Estimates, from a fitted model

ML-estimated band-gap energy [eV]
AlCoS, 0.67
KLaHgSe3, 2.41
CuIO2F2, 2.61
Sc1.7Sb0.3TeS (P63/mmc), 0.63
MgSb2S6, 1.79
CaP, 1.11
Ca2CuMoO6, 1.93
LaNdTe3, 0.86
Nb2Ni2O7, 2.57
Fe(AsOS)2, 1.65
Ba2MgMo0.5W0.5O6, 2.94
Cs3Ba2MgBAs4, 1.33
Cs2MgTe0.05Se7.95Sn3, 1.89
EuBS3, 1.67
Be0.39Hg0.61Te, 1.00
PbIn0.1O0.9, 2.18
Cu3NbS3.97Se0.03, 2.58
Ca2FeSbO6, 2.28
Li0.95H0.05BC4O4, 3.99
SrGd0.02Sm0.98CoO4, 1.85
GeSe0.01O0.99, 2.20
SrAuF5, 3.47
Ni(TeBr3)2, 1.71
Ba2Mg0.3Zn1.7B6O13, 4.93
K3AgF7, 1.71
CuSiAsSe, 1.74
SnGa2Te4, 0.73
TaI2F6 (#12), 2.51
Na8IrSe2.4O3.6 (R-3), 1.30
Ba0.67Sr0.33Si2 (#62), 1.32
Rb2MgSn3S8 (#19), 2.51
CuAl0.9In0.1S2, 3.14